Please note that all values here are machine-learned estimates of the indicated method's results, not actual calculations or measurements. Some random noise has been added.

Checked the surrogate DFT-r2SCAN relaxed separation energy per unit area for the Cu(001)/VSi-terminated V3Si(001) (A15 structure) boundary decorated with B at a coverage of 0.31 ML (remark: not checked against measurements) and got 3.6 J/m2.
Within the surrogate r2SCAN+rVV10 approximation, the impurity-modified work of separation for the In(101)-on-Ta-terminated Ta2N(0001) (ε-Fe2N structure) interface carrying a sheet density of 3.3e14 H atoms per cm² (remark: this method has passed no lab check, and failed one on pairs that react) takes the value 2.5 J/m2.
With exchange and correlation described by surrogate DFT-r2SCAN, the relaxed separation work for Ti(0001) in contact with TiB(210) (FeB structure) across an interface containing H at 2.6 atoms per nm² (remark: not checked against measurements) is about 3.9 J/m2.
Property: interfacial work of separation; system: the Ru(0001)-on-IrSi(011) (MnP structure) interface carrying 8.3 atoms/nm² of N (remark: not checked against measurements); surrogate DFT-r2SCAN value: 1.74 J/m2.
Within the surrogate DFT-r2SCAN approximation, the work of separation (relaxed, with the impurity staying on whichever surface gives the lower energy) for Ni(111) on ZrN(110) (rock salt structure) with 1/3 ML of N where the two meet (remark: not checked against measurements) takes the value 3.1 J/m2.
Method: surrogate DFT-r2SCAN; property: film-substrate work of separation (including relaxation, with the impurity remaining on the surface where it is more stable); structure: an interface holding 9.1e14 atoms/cm² of H between RuAl(110) and Y-terminated YB2(11-21) (aluminium diboride structure) (remark: not checked against measurements); value: 1.9 J/m2.
When the Ru(0001)-on-RuO2(110) (rutile structure) interface carrying H at 2/3 monolayer coverage (remark: not checked against measurements) is treated with surrogate DFT-r2SCAN, the relaxed work of separation (impurity left on the energetically preferred surface) is 0.76 J/m2.
Method: surrogate r2SCAN+rVV10; property: relaxed adhesion energy (work per area to split the interface, minimized over which surface keeps the impurity); structure: the Sb(0001)/LaOBr(001) (matlockite structure) boundary decorated with F at a coverage of 1/3 ML (remark: this method failed a lab check: a work of adhesion's change between two substrates); value: 0.31 J/m2.
Surrogate DFT-r2SCAN predicts the relaxed separation work (lower of the values for leaving the impurity on the film or on the substrate) for Ni(001) on SrO-terminated SrTiO3(001) (cubic perovskite structure) with 4.0 atoms of F per square nanometre where the two meet (remark: not checked against measurements) to be about 0.55 J/m2.
What does surrogate DFT-r2SCAN give for the work of separation of Be(0001) bonded to YB2(10-11) (aluminium diboride structure) with 2.5 N atoms per square nanometre in between (remark: not checked against measurements)? about 2.3 J/m2.
